{"compound": "B2S3", "space_group": "P321, #150", "method": "ML-HSE06", "electronic polarisability [Å³ per formula unit]": 11}
{"compound": "HgCd2Te3", "space_group": "Cmc2_1, #36", "method": "ML-r2SCAN", "electronic polarisability [Å³ per formula unit]": 36}
{"compound": "Sr2B2O5", "space_group": "P2_1/c, #14", "method": "ML-HSE06", "electronic polarisability [Å³ per formula unit]": 10}
{"compound": "KSbF6", "space_group": "R-3m, #166", "method": "ML-HSE06", "electronic polarisability [Å³ per formula unit]": 7}
{"compound": "C14H12B2O4", "space_group": "P2_1/c, #14", "method": "ML-HSE06", "electronic polarisability [Å³ per formula unit]": 16}
{"compound": "ZnO2", "space_group": "P4_32_12, #96", "method": "ML-HSE06", "electronic polarisability [Å³ per formula unit]": 3.3}
{"compound": "CaMg2Cd2NiTe3Se3", "space_group": "R3m, #160", "method": "ML-r²SCAN and r²SCAN+rVV10", "electronic polarisability [Å³ per formula unit]": 49}
{"compound": "KRbNaAgO2", "space_group": "P-1, #2", "method": "ML-HSE06", "electronic polarisability [Å³ per formula unit]": 12}
{"compound": "Cs4TeO5", "space_group": "I4/m, #87", "method": "ML-HSE06", "electronic polarisability [Å³ per formula unit]": 23}
{"compound": "AgCdCoF6", "space_group": "P-31c, #163", "method": "ML-HSE06", "electronic polarisability [Å³ per formula unit]": 11}
{"compound": "BaMg9Si3Ag2Te15Se", "space_group": "P-1, #2", "method": "ML-HSE06", "electronic polarisability [Å³ per formula unit]": 85}
{"compound": "AgSnO(PO4)", "space_group": "C2/c, #15", "method": "ML-r2SCAN", "electronic polarisability [Å³ per formula unit]": 11}